Estimated by a model fitted to DFT

formula, case, functional, remark, result
ferroelectric orthorhombic hafnium oxide, aluminum–silver complex (Al_Hf–Ag_Hf), ML-HSE06, shallow levels aren't counted, transition level above valence band (-1/-2) 1.39 eV
α-alumina, lanthanum–beryllium complex (La_Al–Be_Al), ML-predicted HSE06, shallow levels aren't counted, transition level above valence band (+2/+1) 0.51 eV